Estimated by a model fitted to DFT

## iridium(111) deposited on lanthanum gallate (120)
ML-predicted r2SCAN+rVV10 results
remark: this method failed a lab check: a work of adhesion's change between two substrates
work of interfacial separation per unit area: 1.6 J/m^2

## CuBSe2(101) [I-42d]/Sr3Ti2O7(001) [I4/mmm]
ML-predicted r2SCAN+rVV10 results
interface separation energy: 0.7 J/m^2

## Pm-3m VIr3(100) on P6/mmm NbB2(0001)
ML-predicted r2SCAN+rVV10 results
interface separation energy: 6.7 J/m^2

## tantalum iridium telluride (001) [Pmn21]/palladium silicide (0001) [P-62m]
ML-predicted r2SCAN+rVV10 results
interface separation energy: 1.2 J/m^2

## I4/m Nb5Te4(110) on Fd-3m YPt2(110)
ML-predicted r2SCAN+rVV10 results
interface separation energy: 1.6 J/m^2

## CuPd(110) deposited on titanium monosilicide (110)
ML-predicted r2SCAN+rVV10 results
remark: this method has passed no lab check, and failed one on pairs that react
work of interfacial separation per unit area: 3.4 J/m^2

## P21/m ZrSe3(001) on Fd-3m Ca2Nb2O7(110)
ML-predicted r2SCAN+rVV10 results
interface separation energy: 0.3 J/m^2

## Zr2N2S(0001) [P63/mmc]/red lead (110) [Pbam]
ML-predicted r2SCAN+rVV10 results
interface separation energy: 0.8 J/m^2

## R-3m RbTmO2(0001) on R-3m NaLuS2(0001)
ML-predicted r2SCAN+rVV10 results
interface separation energy: 1.2 J/m^2

## palladium diarsenide (110) [Pa-3]/yttrium hexaboride (110) [Pm-3m]
ML-predicted r2SCAN+rVV10 results
interface separation energy: 2 J/m^2

## ZnO2H2(001) [P212121]/barium bromide (100) [Pnma]
ML-predicted r2SCAN+rVV10 results
interface separation energy: 0.9 J/m^2

## Pmmn RuB2(001) on Fm-3m ZrC(100)
ML-predicted r2SCAN+rVV10 results
interface separation energy: 2.4 J/m^2

## magnesium germanium nitride (010) [Pna21]/barium orthovanadate (0001) [R-3m]
ML-predicted r2SCAN+rVV10 results
interface separation energy: 0.8 J/m^2

## Ta2AlC(0001) [P63/mmc]/silicon(100) [Fd-3m]
ML-predicted r2SCAN+rVV10 results
remark: this method failed a lab check: work of separation
interface separation energy: 4 J/m^2

## Pm-3m FeRh(110) on P63/mmc Nb2GaC(0001)
ML-predicted r2SCAN+rVV10 results
interface separation energy: 4.7 J/m^2

## Y3Ge5(001) [Fdd2]/molybdenum mononitride (10-10) [P63mc]
ML-predicted r2SCAN+rVV10 results
interface separation energy: 2.5 J/m^2

## P-4m2 InGaAs2(100) [zincblende (110)] on Immm Na2PtO2(011)
ML-predicted r2SCAN+rVV10 results
interface separation energy: 0.5 J/m^2

## P-421c Pd4Se(110) on P63/mmc Ta2GaC(0001)
ML-predicted r2SCAN+rVV10 results
interface separation energy: 5.1 J/m^2

## barium hydride bromide (001) [P4/nmm]/zirconia(111) [Fm-3m]
ML-predicted r2SCAN+rVV10 results
interface separation energy: 0.3 J/m^2

## vanadium(110) deposited on disilicon dinitride oxide (010)
ML-predicted r2SCAN+rVV10 results
remark: this method failed its lab check
work of interfacial separation per unit area: 3.1 J/m^2

## NdCd(100) [Pm-3m]/tantalum nitride (100) [Fm-3m]
ML-predicted r2SCAN+rVV10 results
interface separation energy: 2 J/m^2

## pentavanadium trisilicide (100) [I4/mcm]/cesium fluoride (100) [Fm-3m]
ML-predicted r2SCAN+rVV10 results
remark: this method failed a lab check: work of separation
interface separation energy: 1 J/m^2

## magnesium(10-11) [P63/mmc]/gold(I) iodide (001) [P42/ncm]
ML-predicted r2SCAN+rVV10 results
remark: this method failed a lab check: work of separation
interface separation energy: 0.3 J/m^2

## P4/nmm ZrSiSe(001) on I4/mmm Ba2ZrS4(001)
ML-predicted r2SCAN+rVV10 results
remark: this method failed a lab check: work of separation
interface separation energy: 0.4 J/m^2

## Fm-3m VH2(111) on Pnma SrCaGe(100)
ML-predicted r2SCAN+rVV10 results
remark: this method failed a lab check: work of separation
interface separation energy: 0.9 J/m^2

## Pnma PdGe(011) on Fm-3m Tl2PtCl6(111)
ML-predicted r2SCAN+rVV10 results
remark: this method failed a lab check: work of separation
interface separation energy: 0.6 J/m^2

## Ca(111) on Ti-ended Ti2SC(0001) (211 MAX structure)
ML-predicted r2SCAN+rVV10 results
remark: this method has passed no lab check, and failed one on pairs that react
work of interfacial separation per unit area: 2.1 J/m^2

## Mo5Ge3(100) [I4/mcm]/ditantalum silicide (101) [I4/mcm]
ML-predicted r2SCAN+rVV10 results
interface separation energy: 3.3 J/m^2

## vanadium(110) deposited on V-terminated trivanadium silicide (001)
ML-predicted r2SCAN+rVV10 results
remark: this method has passed no lab check, and failed one on pairs that react
work of interfacial separation per unit area: 5 J/m^2

## cerium(111) deposited on polar orthorhombic hafnia-structured hafnium oxide (100)
ML-predicted r2SCAN+rVV10 results
remark: this method failed a lab check: a work of adhesion's change between two substrates
work of interfacial separation per unit area: 2 J/m^2

## calcium telluride (100) [Fm-3m]/barium telluride (100) [Fm-3m]
ML-predicted r2SCAN+rVV10 results
interface separation energy: 0.3 J/m^2

## Fm-3m NbC(100) on I41/amd ThSiO4(110)
ML-predicted r2SCAN+rVV10 results
remark: this method failed a lab check: work of separation
interface separation energy: 1 J/m^2